Machine-learning estimates (not simulated directly).

ML-r²SCAN and r²SCAN+rVV10 run on Al₂SeO₂ in #109 finished: static εr = 7
ML-r²SCAN run on AlCa₃Na₃P₄ in #186 finished: static εr = 14
ML-r²SCAN run on RuBaTeO₆ in #149 finished: static εr = 12
ML-r²SCAN+U and HSE06 run on KNa2CrO4 in I-42m finished: static εr = 7
ML-r²SCAN run on TaLiO₂ in #160 finished: static εr = 14
ML-r²SCAN run on SnGaMgSm₃O₉ in #2 finished: static εr = 18
ML-r²SCAN run on ZrFeRhAl in F-43m finished: static εr = 54
ML-r²SCAN run on ReP₁₂S₁₇ in #58 finished: static εr = 6.4
ML-r²SCAN run on CaGeAs₂ in #122 finished: static εr = 20
ML-r²SCAN run on AlCuO₂ in #194 finished: static εr = 9
ML-r²SCAN+D4 run on BaI₂ in #225 finished: static εr = 8
ML-PBEsol+U run on Co2(TeO3)Cl2 in P21/m finished: static εr = 10
ML-r²SCAN+U run on Mo₃Hg₃ZrO₁₆ in #148 finished: static εr = 12
ML-r²SCAN run on Cs₄RbSiBiAs₂ in #11 finished: static εr = 11
ML-PBE0 run on NbTiAcO₆ in #33 finished: static εr = 54
ML-r²SCAN run on BaZrMoN4 in P21/m finished: static εr = 19
ML-r²SCAN and HSE06 run on GaCuRbF₆ in #5 finished: static εr = 5.9
ML-r²SCAN run on Mo₃Th₄La₂O₂₀ in #36 finished: static εr = 20
ML-r²SCAN run on CaAsO₂Br in #11 finished: static εr = 10
ML-r²SCAN run on K3AcSb2O6 in P-3m1 finished: static εr = 9
ML-r²SCAN+U and HSE06 run on CsV(HPO3)2 in Cmc21 finished: static εr = 7
ML-r²SCAN+U run on NiP₂O₇ in #4 finished: static εr = 12
ML-r²SCAN run on NaBSe2 in I-42d finished: static εr = 10
ML-r²SCAN run on YNaHP₃O₁₀ in #2 finished: static εr = 7
ML-r²SCAN run on AsB₂O₄F in #145 finished: static εr = 7
ML-r²SCAN run on Be₂La₂O₅ in #15 finished: static εr = 33
ML-r²SCAN+U and HSE06 run on Co₃LiSr₈Sb₂C₂O₂₂ in #2 finished: static εr = 18
ML-r²SCAN+U and HSE06 run on Nb₂FeLiO₇ in #4 finished: static εr = 31
ML-r²SCAN run on VZn₂AcO₆ in #2 finished: static εr = 13
ML-r²SCAN run on TaZnCa₂O₅F in #7 finished: static εr = 21
ML-r²SCAN run on MnSiSn2Se6 in P1 finished: static εr = 19
ML-r²SCANh run on Dy₂O₂Se in #139 finished: static εr = 20